Estimates for ideal, clean interfaces

Q: What does estimated r²SCAN+rVV10 give for SrTiO₃(100) covered by CoSi₂(111) (remark: this method failed a lab check: work of separation)?
A: The work per unit area to separate the interface into two free surfaces is 1.1 J/m².

Q: What does estimated r²SCAN+rVV10 give for DyNiSb(100) covered by Gd₂BiO₂(001) (remark: this method failed a lab check: work of separation)?
A: The work per unit area to separate the interface into two free surfaces is 2.1 J/m².

Task: estimate the estimated r²SCAN+rVV10 result for Pm-3m TaIr3(110) on Pbam Bi2Al4O9(010) (remark: this method failed a lab check: work of separation).
Answer: work per unit area to separate the interface into two free surfaces 1.8 J/m²

Q: What does estimated r²SCAN+rVV10 give for Zr₅Al₃C(101̄0) covered by Rh(100)?
A: The work per unit area to separate the interface into two free surfaces is 5.6 J/m².

Task: estimate the estimated r²SCAN+rVV10 result for I41/amd MoB(001) on Fm-3m Be2C(111) (remark: this method failed a lab check: work of separation).
Answer: work per unit area to separate the interface into two free surfaces 1.5 J/m²

Task: estimate the estimated r²SCAN+rVV10 result for Pm-3m MgAu(111) on P4/mmm MnIr(112).
Answer: work per unit area to separate the interface into two free surfaces 3 J/m²

Task: estimate the estimated r²SCAN+rVV10 result for P42/mnm MoO2(101) on R-3m Y2C(0001).
Answer: work per unit area to separate the interface into two free surfaces 3.4 J/m²

Task: estimate the estimated r²SCAN+rVV10 result for B₆As(011̄2) covered by Pa(110) (remark: this method failed a lab check: work of separation).
Answer: work per unit area to separate the interface into two free surfaces 3.7 J/m²

Q: What does estimated r²SCAN+rVV10 give for cubic GeTe(100) covered by ScSe(100) (remark: this method failed a lab check: work of separation)?
A: The work per unit area to separate the interface into two free surfaces is 0.8 J/m².

Task: estimate the estimated r²SCAN+rVV10 result for Nb₃Au(100) covered by YNi₂(100).
Answer: work per unit area to separate the interface into two free surfaces 4.2 J/m²

Task: estimate the estimated r²SCAN+rVV10 result for Rb₂O(111) covered by GaPO₄(0001).
Answer: work per unit area to separate the interface into two free surfaces 1.2 J/m²

Q: What does estimated r²SCAN+rVV10 give for SrTl(111) covered by ZrSi(001)?
A: The work per unit area to separate the interface into two free surfaces is 1.7 J/m².